These calculated values have been blurred a little, so none is exact

crystalline InGaZnO4, with Ga and Zn ordered in rows, zinc replacing a gallium atom beside nitrogen substituting for oxygen / approximate HSE06 / binding energy (positive if they attract) (Fermi level at the conduction band's bottom): -0.53 eV
m-ZrO2, carbon at an oxygen site next to a Sc_Zr substitution / approximate HSE06 (remark: C_O(+6) may not be converged) / energy released by the reaction C_O(+6) + Sc_Zr(-1) → C_O–Sc_Zr(+5): 2 eV
Hf0.5Zr0.5O2 in hafnia's polar orthorhombic form, with Hf and Zr in alternate (001) planes, O vacancy immediately neighbouring the Y_Zr substitutional defect / approximate HSE06 / energy gain upon Y_Zr(-1) + v_O(+1) → Y_Zr–v_O(0): 0.77 eV
diamond cubic Si, B on Si's site next to interstitial Na / approximate HSE06 / binding energy (positive if they attract) (between neutral defects): 1.58 eV